Surrogate-model predictions

At the estimated HSE level, the complex formed by chlorine incorporated on the nitrogen sublattice and arsenic incorporated on the nitrogen sublattice (Cl_N–As_N) in wurtzite GaN (P63mc, no. 186) shows a binding energy (energy cost of separating the pair) for neutral pair from neutral constituents of 0.15 eV.
At the surrogate HSE level, the complex formed by oxygen incorporated on the arsenic sublattice and germanium incorporated on the gallium sublattice (O_As–Ge_Ga) in zinc-blende GaAs shows a binding energy (energy cost of separating the pair) for neutral pair from neutral constituents of 1.45 eV.
According to ML-predicted HSE, the complex formed by nitrogen incorporated on the oxygen sublattice and copper incorporated on the gallium sublattice (N_O–Cu_Ga) in β-Ga2O3 (C2/m, no. 12) has a binding energy (energy cost of separating the pair) for Cu_Ga^0 + N_O^+4 -> (Cu_Ga–N_O)^+4 of 1.85 eV.
At the ML-estimated HSE level, C on O's site next to Na on Hf's site in HfO2 (Pca21) shows a binding energy (energy cost of separating the pair) for C_O^+2 + Na_Hf^-3 -> (C_O–Na_Hf)^-1 of 2.1 eV.
According to estimated HSE, the complex formed by a vanadium interstitial defect and copper incorporated on the cerium sublattice in ceria (CeO2) has a binding energy (energy cost of separating the pair) for Cu_Ce^-1 + vanadium_i^+3 -> (Cu_Ce–vanadium_i)^+2 of 2.46 eV.
According to ML-estimated HSE, the complex formed by titanium incorporated on the zirconium sublattice and indium incorporated on the silicon sublattice (Ti_Zr–In_Si) in zircon (ZrSiO4) has a binding energy (energy cost of separating the pair) for p-type limit, EF = Ev of 0.34 eV.
According to surrogate HSE, the complex formed by strontium incorporated on the aluminum sublattice and chlorine incorporated on the oxygen sublattice (Sr_Al–Cl_O) in α-Al2O3 has a binding energy (energy cost of separating the pair) for EF = Ev + Eg/2 of 1.07 eV.
According to ML-HSE, Al on Si's site next to interstitial C in β-Si3N4 (P63/m) has a binding energy (energy cost of separating the pair) for Al_Si^-1 + C_i^0 -> (Al_Si–C_i)^-1 of 0.29 eV.
At the ML-HSE level, Re on Zn's site next to interstitial Na in zinc-blende ZnS (F-43m) shows a binding energy (energy cost of separating the pair) for Re_Zn^-1 + Na_i^+1 -> (Re_Zn–Na_i)^0 of 0.72 eV.
At the estimated HSE level, the complex formed by tungsten incorporated on the zirconium sublattice and magnesium incorporated on the zirconium sublattice (W_Zr–Mg_Zr) in monoclinic ZrO2 shows a binding energy (energy cost of separating the pair) for Mg_Zr^-2 + W_Zr^+1 -> (Mg_Zr–W_Zr)^-1 of 0.61 eV.
According to ML-estimated HSE, the complex formed by a potassium interstitial defect and nickel incorporated on the titanium sublattice (K_i–Ni_Ti) in tetragonal SrTiO3 (I4/mcm, no. 140) has a binding energy (energy cost of separating the pair) for Ni_Ti^-2 + K_i^+1 -> (Ni_Ti–K_i)^-1 of 0.29 eV.
According to ML-estimated HSE, the complex formed by scandium incorporated on the lanthanum sublattice and phosphorus incorporated on the lanthanum sublattice (Sc_La–P_La) in hexagonal La2O3 has a binding energy (energy cost of separating the pair) for neutral pair from neutral constituents of 0.38 eV.
According to ML-estimated HSE, Ni on Hf's site next to a vacancy of O in HfSiO4 (I41/amd) has a binding energy (energy cost of separating the pair) for neutral pair from neutral constituents of 5.64 eV.
At the ML-HSE level, the complex formed by gallium incorporated on the phosphorus sublattice and aluminum incorporated on the indium sublattice (Ga_P–Al_In) in ZB InP shows a binding energy (energy cost of separating the pair) for Al_In^0 + Ga_P^0 -> (Al_In–Ga_P)^0 of 0.22 eV.
At the ML-estimated HSE level, the complex formed by tantalum incorporated on the boron sublattice and sulfur incorporated on the nitrogen sublattice (Ta_B–S_N) in c-BN shows a binding energy (energy cost of separating the pair) for neutral pair from neutral constituents of 1.93 eV.
According to surrogate HSE, As on Sb's site next to C on Sb's site in zinc-blende GaSb (F-43m) has a binding energy (energy cost of separating the pair) for As_Sb^0 + C_Sb^-1 -> (As_Sb–C_Sb)^-1 of -0.11 eV.
According to ML-estimated HSE, the complex formed by oxygen incorporated on the silicon sublattice and iron incorporated on the silicon sublattice (O_Si–Fe_Si) in 3C-SiC (F-43m, no. 216) has a binding energy (energy cost of separating the pair) for Fe_Si^0 + O_Si^+1 -> (Fe_Si–O_Si)^+1 of 0.5 eV.
At the ML-HSE level, the complex formed by a nitrogen interstitial defect and manganese incorporated on the zinc sublattice (N_i–Mn_Zn) in wurtzite ZnO shows a binding energy (energy cost of separating the pair) for Mn_Zn^+1 + N_i^+1 -> (Mn_Zn–N_i)^+2 of 0.26 eV.
According to surrogate HSE, Te on O's site next to a vacancy of N in Si2N2O (Cmc21) has a binding energy (energy cost of separating the pair) for Te_O^0 + V_N^0 -> (Te_O–V_N)^0 of 1.49 eV.
According to ML-HSE, the complex formed by zirconium incorporated on the molybdenum sublattice and tantalum incorporated on the molybdenum sublattice (Zr_Mo–Ta_Mo) in 2H-MoS2 has a binding energy (energy cost of separating the pair) for Ta_Mo^-1 + Zr_Mo^-2 + 2 h⁺ -> (Ta_Mo–Zr_Mo)^-1 of -0.16 eV.
At the ML-estimated HSE level, the complex formed by sulfur incorporated on the oxygen sublattice and phosphorus incorporated on the oxygen sublattice (S_O–P_O) in α-quartz SiO2 shows a binding energy (energy cost of separating the pair) for neutral pair from neutral constituents of 0.56 eV.
At the ML-predicted HSE level, the complex formed by a sodium interstitial defect and yttrium incorporated on the gallium sublattice (Na_i–Y_Ga) in zinc-blende GaP (F-43m, no. 216) shows a binding energy (energy cost of separating the pair) for EF = Ev + Eg/2 of 0.13 eV.
At the ML-estimated HSE level, the complex formed by magnesium incorporated on the germanium sublattice and arsenic incorporated on the germanium sublattice (Mg_Ge–As_Ge) in rutile GeO2 (P42/mnm, no. 136) shows a binding energy (energy cost of separating the pair) for As_Ge^+1 + Mg_Ge^-2 -> (As_Ge–Mg_Ge)^-1 of 1.05 eV.
At the estimated HSE level, the complex formed by yttrium incorporated on the zinc sublattice and strontium incorporated on the gallium sublattice (Y_Zn–Sr_Ga) in monoclinic Ga1 In1 O4 Zn1 (P2/m, no. 10) (ordered mixed crystal) shows a binding energy (energy cost of separating the pair) for Sr_Ga^+1 + Y_Zn^+1 -> (Sr_Ga–Y_Zn)^+2 of -0.1 eV.
According to estimated HSE, C on Mg's site next to C on Mg's site in MgO (Fm-3m) has a binding energy (energy cost of separating the pair) for p-type limit, EF = Ev of 0.59 eV.
At the ML-predicted HSE level, the complex formed by tantalum incorporated on the indium sublattice and tantalum incorporated on the indium sublattice (Ta_In–Ta_In) in cubic In2O3 shows a binding energy (energy cost of separating the pair) for Ta_In^+2 + Ta_In^+2 -> (Ta_In–Ta_In)^+4 of -1.13 eV.
At the surrogate HSE level, the complex formed by a chromium interstitial defect and substitutional aluminum (Cr_i–Al_Ge) in diamond-cubic Ge (Fd-3m, no. 227) shows a binding energy (energy cost of separating the pair) for Al_Ge^-1 + Cr_i^+2 -> (Al_Ge–Cr_i)^+1 of 0.88 eV.
According to ML-predicted HSE, the complex formed by a hydrogen interstitial defect and lithium incorporated on the tin sublattice (H_i–Li_Sn) in tetragonal rutile SnO2 has a binding energy (energy cost of separating the pair) for Li_Sn^-2 + H_i^+1 -> (Li_Sn–H_i)^-1 of 1.92 eV.
At the ML-predicted HSE level, the complex formed by a hydrogen interstitial defect and substitutional lanthanum (H_i–La_C) in cubic diamond (C) shows a binding energy (energy cost of separating the pair) for La_C^-1 + H_i^-1 -> (La_C–H_i)^-2 of -0.54 eV.
According to ML-HSE, the complex formed by a beryllium interstitial defect and arsenic incorporated on the selenium sublattice (Be_i–As_Se) in zinc-blende ZnSe (F-43m, no. 216) has a binding energy (energy cost of separating the pair) for As_Se^-1 + Be_i^+2 -> (As_Se–Be_i)^+1 of 1.35 eV.
According to estimated HSE, the complex formed by magnesium incorporated on the aluminum sublattice and arsenic incorporated on the nitrogen sublattice (Mg_Al–As_N) in wurtzite AlN has a binding energy (energy cost of separating the pair) for EF = Ev + Eg/2 of -0.12 eV.
At the ML-HSE level, the complex formed by a carbon interstitial defect and iodine incorporated on the oxygen sublattice (C_i–I_O) in cubic Y2O3 (Ia-3, no. 206) shows a binding energy (energy cost of separating the pair) for I_O^+1 + C_i^+2 -> (I_O–C_i)^+3 of -0.09 eV.